{"formula": "melt-quenched amorphous Si0.75La0.13B0.12O0.94N0.62", "xc": "ML-r2SCAN", "remark": "a learned potential made the glass", "low-frequency dielectric constant": 8}
{"formula": "amorphous Hf62As38 oxide", "xc": "ML-r2SCAN", "remark": "a learned potential made the glass", "low-frequency dielectric constant": 14}
{"formula": "melt-quenched amorphous (SiO2)0.54(ZnO)0.46", "xc": "ML-r2SCAN", "remark": "a learned potential made the glass", "low-frequency dielectric constant": 7.0}
{"formula": "melt-quenched amorphous (B2O3)0.317(SiO2)0.561(Al2O3)0.122", "xc": "ML-r2SCAN", "remark": "a learned potential made the glass", "low-frequency dielectric constant": 4.0}
{"formula": "melt-quenched amorphous (SiO2)0.757(BaO)0.162(Al2O3)0.081", "xc": "ML-r2SCAN", "remark": "a learned potential made the glass", "low-frequency dielectric constant": 6.1}
{"formula": "melt-quenched amorphous Si0.71Al0.23Te0.06O1.13N0.51", "xc": "ML-r2SCAN", "remark": "a learned potential made the glass", "low-frequency dielectric constant": 6.6}
{"formula": "melt-quenched amorphous (BaO)0.67(TiO2)0.26(HfO2)0.07", "xc": "ML-r2SCAN", "remark": "a learned potential made the glass", "low-frequency dielectric constant": 16}
{"formula": "amorphous Si94Al6 oxynitride with 36% N", "xc": "ML-r2SCAN", "remark": "a learned potential made the glass", "low-frequency dielectric constant": 5.6}